Task: estimate the ML-HSE06 + SOC result for the InGaN (In content 6.25%)/AlGaN (Al content 6.25%) interface (substrate: Al0.5Ga0.5N(0001)) (remark: this method failed a lab check).
Answer: VBO (In0.0625Ga0.9375N relative to Al0.0625Ga0.9375N) 0.1 eV

Q: What does ML-HSE06 + SOC give for Hg0.375Cd0.625Se0.5625Te0.4375/Hg0.5625Mg0.4375Te on ZnS(001) (remark: this method failed a lab check)?
A: The VBO (Hg0.375Cd0.625Se0.5625Te0.4375 relative to Hg0.5625Mg0.4375Te) is -0.3 eV.

Task: estimate the ML-HSE06 + SOC result for the SiGe (Ge content 18.75%)/SiGe (Ge content 65.625%) interface (substrate: Ge(110)) (remark: this method failed a lab check).
Answer: VBO (Si0.8125Ge0.1875 relative to Si0.34375Ge0.65625) -0.2 eV

Task: estimate the ML-HSE06 + SOC result for the InP/MgS0.3125Se0.5625Te0.125 interface (substrate: InP(001)) (remark: this method failed a lab check).
Answer: VBO (InP relative to MgS0.3125Se0.5625Te0.125) 0.9 eV

Q: What does ML-HSE06 + SOC give for the InGaAs (In content 87.5%)/InAlAs (In content 18.75%) interface (substrate: Cd0.5Mg0.5Se(110)) (remark: this method failed a lab check)?
A: The VBO (In0.875Ga0.125As relative to In0.1875Al0.8125As) is 0.3 eV.

Task: estimate the ML-HSE06 + SOC result for the InP/CdMgSe (Cd content 87.5%) interface (substrate: ZnTe(110)) (remark: this method failed a lab check).
Answer: VBO (InP relative to Cd0.875Mg0.125Se) 0.6 eV

Task: estimate the ML-HSE06 + SOC result for In0.25Ga0.75N/In0.0625Al0.375Ga0.5625N on GaN(0001) (remark: this method failed a lab check).
Answer: VBO (In0.25Ga0.75N relative to In0.0625Al0.375Ga0.5625N) 0.5 eV

Q: What does ML-HSE06 + SOC give for the Ge/SiGe (Ge content 3.125%) interface (substrate: Si0.75Ge0.25(001)) (remark: this method failed a lab check)?
A: The VBO (Ge relative to Si0.96875Ge0.03125) is 0.9 eV.

Q: What does ML-HSE06 + SOC give for the AlAsSb (Sb content 6.25%)/InAlSb (In content 12.5%) interface (substrate: Si0.5Ge0.5(001)) (remark: this method failed a lab check)?
A: The VBO (AlAs0.9375Sb0.0625 relative to In0.125Al0.875Sb) is -1.2 eV.

Task: estimate the ML-HSE06 + SOC result for the InAlSb (In content 25%)/InAlSb (In content 50%) interface (substrate: GaSb(001)) (remark: this method failed a lab check).
Answer: VBO (In0.25Al0.75Sb relative to In0.5Al0.5Sb) -0.2 eV

Task: estimate the ML-HSE06 + SOC result for AlAs0.0625P0.9375/In0.4375Al0.3125Ga0.25P on GaAs(001) (remark: this method failed a lab check).
Answer: VBO (AlAs0.0625P0.9375 relative to In0.4375Al0.3125Ga0.25P) -0.2 eV

Q: What does ML-HSE06 + SOC give for the AlGaAs (Al content 6.25%)/GaAs interface (substrate: InP(001)) (remark: this method failed a lab check)?
A: The VBO (Al0.0625Ga0.9375As relative to GaAs) is 0.0 eV.